Approximate values: calculated results with some random noise added.

When a PtSi/a-Al$_{2}$O$_{3}$ stack (remark: a learned potential made the glass) is treated with approximate r²SCAN, the work per unit area to separate the interface without relaxation is 1.9 J m⁻².
Approximate HSE predicts the E$_{b}$ (neutral defects, isolated defects minus complex) for a nearest-neighbor Si$_\text{Al}$–Sr$_\text{La}$ pair in rhombohedral lanthanum aluminum oxide (R$\bar{3}$c, #167) to be 4.91 eV.
The upper bound on the 3D migration barrier obtained with approximate r²SCAN for diffusion of interstitial nitrogen in diamond-cubic elemental silicon (1+ charge state) (remark: The lowest form's or the saddle's largest moves, in the smaller cell and then in HSE06, add up to over 0.8 Å, so HSE06's value is less sure) is 1.37 eV.
The short answer is that the approximate HSE E$_{b}$ (neutral defects, isolated defects minus complex) for a nearest-neighbor Al$_\text{Si}$–P$_\text{Si}$ pair in zircon-type hafnium orthosilicate is about 6.3 eV.
The approximate r²SCAN value of the E$_{mig}$ within the (0 0 1) plane for diffusion of the Si$_\text{Al}$-V$_\text{Al}$ complex in corundum aluminium oxide (2- charge state) is 2.42 eV.
Using approximate r²SCAN+rVV10 with HSE06 band edges, we find that the valence band lineup (film measured from the substrate) for GdNbO$_{4}$(010) on a Ta$_{2}$O$_{5}$(111) substrate (remark: 4f levels left out) is 0.1 eV.
Note on a nearest-neighbor Te$_\text{Si}$–C$_\text{i}$ pair in diamond cubic elemental silicon (remark: the host may rearrange around Te_Si–C_i(+1)): (2+/1+) double donor level above the valence band with approximate r²SCAN is -0.12 eV.
Turning to a nearest-neighbor F$_\text{O}$–Si$_\text{Hf}$ pair in polar orthorhombic hafnium dioxide (Pca2$_{1}$, #29) (remark: some electrons of F_O–Si_Hf(-5) may be the host's own; F_O–Si_Hf(-5) may not be converged; the host may rearrange around F_O–Si_Hf(-5)), the approximate HSE metastable (4-/5-) transition level above the valence band amounts to 5.30 eV.
Based on approximate r²SCAN, the energy for Si-site substitution in the third atomic layer of Si with respect to the main interfacial site for N in place of Ge or Si at the interface of Si0.5Ge0.5 on Si(001) (1.69×10¹⁴ per cm²) (remark: another sort of site lies lower; the alloy is an ordered stand-in) is estimated at 0.0 eV.
Method: approximate PBE0; property: (0/2-) transition level above the valence band; structure: B on Si's site next to P on Si's site in HfSiO4 (I41/amd); value: 6.25 eV.
Within approximate dielectric-dependent hybrid + SOC, the conduction band lineup (second layer measured from the first layer) for the La$_{0.5}$Y$_{0.5}$Al$_{0.75}$In$_{0.25}$O$_{3}$/YScO$_{3}$ interface grown on La$_{0.5}$Bi$_{0.5}$Al$_{0.5}$Sc$_{0.5}$O$_{3}$(001) (remark: this method failed a lab check: barrier for electrons) comes to 0.3 eV.
With the approximate HSE functional, the E$_{b}$ (neutral defects, isolated defects minus complex) for a nearest-neighbor Cd$_\text{In}$–Mg$_\text{In}$ pair in zinc-blende indium(III) phosphide (F$\bar{4}$3m, #216) (remark: the host may rearrange around Cd_In–Mg_In(0)) works out to -0.3 eV.
Approximate HSE06 + SOC conduction band lineup (second layer measured from the first layer) for the Si$_{0.6875}$Ge$_{0.1875}$Sn$_{0.125}$/SiGe (Ge fraction 0.75) interface grown on Si$_{0.5}$Ge$_{0.5}$(110): 0.25 eV.
As for La$_{2}$SiO$_{5}$(010) on a PbTe(100) substrate, the conduction band lineup (film measured from the substrate) with approximate r²SCAN+rVV10 with HSE06 band edges comes out at about 3.7 eV.
For the metastable (1-/2-) double acceptor level above the valence band of a nearest-neighbor Li$_\text{Zn}$–Li$_\text{Zn}$ pair in zinc-blende ZnSe (F$\bar{4}$3m, #216), approximate r²SCAN yields about 0.5 eV.
